Machine-learning estimates for real and hypothetical materials:

We ran ML-r2SCAN with HSE06 band edges on InAs(100) covered by HfN (remark: this method failed a lab check) and found that its electron barrier is -0.4 eV. When 3C-SiC(110) covered by ScZn<sub>12</sub> is calculated with ML-r2SCAN with HSE06 band edges (remark: this method failed a lab check), the electron barrier is 0.7 eV. When Si(100) covered by Co<sub>2</sub>Si, with segregated W is calculated with ML-r2SCAN with HSE06 band edges (remark: this method failed a lab check), the electron barrier is 0.6 eV. When H-terminated diamond(111) covered by WNi<sub>4</sub> is calculated with ML-r2SCAN with HSE06 band edges (remark: this method failed a lab check), the electron barrier is 4.7 eV. We ran ML-r2SCAN with HSE06 band edges on Ti3Pd5 on ZnO(0001) (remark: this method failed a lab check) and found that its electron barrier is -0.7 eV. We ran ML-r2SCAN with HSE06 band edges on c-BN(001) covered by VNi<sub>2</sub> (remark: this method failed a lab check) and found that its electron barrier is 3.3 eV. When GaN(000-1) covered by NiGe is calculated with ML-r2SCAN with HSE06 band edges (remark: this method failed a lab check), the electron barrier is 0.8 eV. When Si(111) covered by Pt<sub>3</sub>In is calculated with ML-r2SCAN with HSE06 band edges (remark: this method failed a lab check), the electron barrier is 0.7 eV.